Surrogate-model predictions

the LaCuOSe(102) (P4/nmm)/PbTiO₃(100) (P4mm) interface was studied in estimated r²SCAN+rVV10, where its W_sep equals 1.44 J/m2.
the NbRu(110) (P4/mmm)/Sb₂Te(0001) (P-3m1) interface was studied in estimated r²SCAN+rVV10, where its W_sep equals 2.08 J/m2.
Within estimated r²SCAN+rVV10, the Ca₂PI(10-14) (R-3m)/AlAs(110) (F-43m) interface is found to have a W_sep of 0.58 J/m2.
Within estimated r²SCAN+rVV10, the ScAlO₃(110) (Pnma)/ZnTiO₃(0001) (R-3) interface is found to have a W_sep of 1.77 J/m2.
Within estimated r²SCAN+rVV10, P63/mcm Sc5Si3(10-10) on P-4m2 InGaAs2(100) [zincblende (110)] (remark: this method failed a lab check: work of separation) is found to have a W_sep of 2.17 J/m2.
Within estimated r²SCAN+rVV10, the Ti₃AlN(110) (Pm-3m)/SrP(10-10) (P-62m) interface (remark: this method failed a lab check: work of separation) is found to have a W_sep of 2.35 J/m2.
Within estimated r²SCAN+rVV10, the molybdite-type MoO₃(100)–CuPd(110) interface (remark: this method failed a lab check: a work of adhesion's change between two substrates) is found to have a W_sep of 0.9 J/m2.
the Nb₅Ge₃(101) (I4/mcm)/PdCoO₂(0001) (R-3m) interface was studied in estimated r²SCAN+rVV10, where its W_sep equals 4.98 J/m2.
the SrSn₂As₂(0001) (R-3m)/SrPd₂(111) (Fd-3m) interface was studied in estimated r²SCAN+rVV10, where its W_sep equals 1.29 J/m2.
the WN(0001) (P-6m2)/NbP(001) (I4₁md) interface was studied in estimated r²SCAN+rVV10, where its W_sep equals 5.68 J/m2.
Within estimated r²SCAN+rVV10, the Ag(110) (Fm-3m)/Hf₅Te₄(110) (I4/m) interface is found to have a W_sep of 1.27 J/m2.
Within estimated r²SCAN+rVV10, the SrCaSi(100) (Pnma)/ZnWO₄(010) (P2/c) interface is found to have a W_sep of 1.1 J/m2.
Within estimated r²SCAN+rVV10, the AlO₂H(100) (Pnma)/SrNiF₆(11-20) (R-3m) interface is found to have a W_sep of 0.58 J/m2.
Within estimated r²SCAN+rVV10, R3m InGaZnO4(11-20) on I4/mmm Sm2O2Te(103) is found to have a W_sep of 1.36 J/m2.
Within estimated r²SCAN+rVV10, Fm-3m ThSe(100) on Cmcm TaB(001) is found to have a W_sep of 3.05 J/m2.
Within estimated r²SCAN+rVV10, the CuGaS₂(101) (I-42d)/SrO(100) (Fm-3m) interface is found to have a W_sep of 0.56 J/m2.
Within estimated r²SCAN+rVV10, the PrB₆(111) (Pm-3m)/Ba₂MgWO₆(111) (Fm-3m) interface (remark: this method failed a lab check: work of separation) is found to have a W_sep of 1.17 J/m2.
Within estimated r²SCAN+rVV10, P42/n Zr3Ge(100) on Fd-3m LaRu2(100) is found to have a W_sep of 3.76 J/m2.
R-3m PtCoO2(01-12) on Fm-3m Co2MnSi(110) was studied in estimated r²SCAN+rVV10, where its W_sep equals 2.67 J/m2.
the Nb₃Ge(100) (Pm-3n)/YZn(110) (Pm-3m) interface was studied in estimated r²SCAN+rVV10, where its W_sep equals 3.23 J/m2.
the Co₂MnAl(111) (Fm-3m)/CoAl(110) (Pm-3m) interface was studied in estimated r²SCAN+rVV10, where its W_sep equals 4.23 J/m2.
Within estimated r²SCAN+rVV10, the Ga₂O₃(100) (C2/m)/LaP(100) (Fm-3m) interface is found to have a W_sep of 0.69 J/m2.
the Pd₃S(001) (Cmcm)/Nb₃Pt(110) (Pm-3n) interface was studied in estimated r²SCAN+rVV10, where its W_sep equals 4.33 J/m2.
Within estimated r²SCAN+rVV10, the YIr₂(111) (Fd-3m)/SrAgP(0001) (P6₃/mmc) interface (remark: this method failed a lab check: work of separation) is found to have a W_sep of 2.7 J/m2.
Within estimated r²SCAN+rVV10, the Ti₅Si₃(10-11) (P6₃/mcm)/KAuO₂(011) (Pmmm) interface (remark: this method failed a lab check: work of separation) is found to have a W_sep of 4.84 J/m2.
the rutile-type OsO₂(110)–Sb(0001) interface was studied in estimated r²SCAN+rVV10 (remark: this method has passed no lab check, and failed one on pairs that react), where its W_sep equals 1 J/m2.
the molybdenum disilicide-type MoSi₂(110)–NiAl(110) interface was studied in estimated r²SCAN+rVV10 (remark: this method has passed no lab check, and failed one on pairs that react), where its W_sep equals 3.36 J/m2.
Within estimated r²SCAN+rVV10, the NbC(100) (Fm-3m)/HfGeO₄(001) (I4₁/a) interface (remark: this method failed a lab check: work of separation) is found to have a W_sep of 0.79 J/m2.
Within estimated r²SCAN+rVV10, the RuO₂(110) (P4₂/mnm)/Ba₃Nb₂O₈(01-12) (R-3m) interface (remark: this method failed a lab check: work of separation) is found to have a W_sep of 1.27 J/m2.
Within estimated r²SCAN+rVV10, the Na(111) (Im-3m)/RbHoO₂(0001) (R-3m) interface (remark: this method failed a lab check: work of separation) is found to have a W_sep of 0.24 J/m2.
the Nb₄AlC₃(0001) (P6₃/mmc)/Si₃N₄(10-10) (P31c) interface was studied in estimated r²SCAN+rVV10 (remark: this method failed a lab check: work of separation), where its W_sep equals 3.24 J/m2.
Within estimated r²SCAN+rVV10, the KMnF₃(111) (Pm-3m)/MgSiAs₂(100) (I-42d) interface is found to have a W_sep of 1.54 J/m2.